Approximate values: calculated results with some random noise added.

Approximate r2SCAN predicts the activation energy of the diffusion coefficient for nickel-vacancy-assisted migration of nickel-site palladium in Ni (Fm$\bar{3}$m, cubic, fcc) to be about 3.28 eV.
For nickel-vacancy-assisted migration of nickel-site zirconium in Ni (Fm$\bar{3}$m, cubic, fcc), the activation energy of the diffusion coefficient at the approximate r2SCAN level of theory is about 2.57 eV.
Using approximate r2SCAN, we find that the activation energy of the diffusion coefficient for copper-vacancy-assisted migration of copper-site gallium in Cu (Fm$\bar{3}$m, cubic, fcc) is about 2.02 eV.
Evaluating the activation energy of the diffusion coefficient for copper-vacancy-assisted migration of copper-site indium in Cu (Fm$\bar{3}$m, cubic, fcc) with approximate r2SCAN gives 1.79 eV.
The table lists the approximate r2SCAN activation energy of the diffusion coefficient for ruthenium-vacancy-assisted migration of ruthenium-site cobalt in Ru (P6$_{3}$/mmc, hexagonal, hcp) as 4.54 eV.
